All values below are estimates from a machine-learned model of what the named method would give, not calculations or measurements. Some random noise has been added.

For Rh(111)/MgO(110) (rock salt type) with 2.4 hydrogen atoms per square nanometre between film and substrate (remark: this method failed a lab check: a work of adhesion's change between two substrates), we find the ML-r²SCAN+rVV10 relaxed work of adhesion to be 2.30 J/m^2.
The ML-DFT-r2SCAN data give the relaxed adhesion energy (work per area to split the interface, minimized over which surface keeps the impurity) for the interface between Ni(111) and HfSiO₄(100) (zircon type) containing 3.8 atoms/nm² of zirconium (remark: not checked against measurements) as 0.86 J/m^2.
Question: For a pair made of a hydrogen-on-tellurium substitution and an interstitial lithium atom in zinc-blende CdTe (F-43m), what is the pair binding energy (neutral pair from neutral constituents, isolated defects minus complex) in ML-DFT-HSE06? Answer: about 0.83 eV.
The complex binding energy (neutral pair from neutral constituents, energy released on pairing) for a substitutional Ru impurity at the B site next to a Mn interstitial defect (Ru_B–Mnᵢ) in zinc-blende BN, according to ML-DFT-HSE06, is 0.6 eV.
For an interface between RhSb and Si(001) containing aluminum at an interstitial site (remark: an idealized interface), the segregation energy expected from ML-DFT-r2SCAN is -2.9 eV.
Question: For the W(110)-on-Mo-terminated Mo₂B(001) (CuAl2 type) interface carrying chromium impurities at 4.9e14 cm⁻² (remark: this method has passed no lab check, and failed one on pairs that react), what is the relaxed separation work in ML-r²SCAN+rVV10? Answer: 5.2 J/m^2.
The ML-DFT-HSE06 data give the binding energy (positive if they attract) (between neutral defects) for the Te-Co pair (TeO–CoSc) in cubic Sc2O3 (Ia-3) as about 2.5 eV.
This section concerns the Sb_O–Sr_Cu pair in cuprite (Cu2O), whose binding energy (neutral pair from neutral constituents, energy cost of separating the pair) in ML-DFT-HSE06 is 0.8 eV.
Evaluating the binding energy (positive if they attract) (between neutral defects) for the complex formed by a Sn substitutional on B and Sc in an interstitial position in cubic BAs (F$\bar{4}$3m) with ML-DFT-HSE06 gives -0.11 eV.
The binding energy E<sub>b</sub> for neutral defects (positive = bound) obtained with ML-DFT-HSE06 for a nearest-neighbor O<sub>i</sub>–Fe<sub>i</sub> pair in silicon (Si) is 0.40 eV.
For a film of Ag(111) on TiSi₂(001) (C49 structure) with 9.1 carbon atoms per square nanometre at the interface (remark: not checked against measurements), the film-substrate work of separation (including relaxation, with the impurity remaining on the surface where it is more stable) expected from ML-DFT-r2SCAN is 0.8 J/m^2.
The table lists the ML-DFT-r2SCAN interfacial dopant segregation energy for substitutional aluminum on the Si site at the plane of contact between LaIr₂ and Si(110) (remark: an idealized interface) as about -1.4 eV.
The ML-DFT-r2SCAN number for the work of adhesion (energy per area to part the interface into relaxed surfaces, leaving the impurity where the energy is lower) of the Pd(111)/CaO(110) (rock salt type) interface with 13.2 atoms/nm² of carbon (remark: not checked against measurements) is about 1.59 J/m^2.
In ML-DFT-HSE06, the binding energy of the complex for neutral defects (> 0 is attractive) associated with Zn on B's site next to interstitial Zn in h-BN (P63/mmc) is about 6.90 eV.
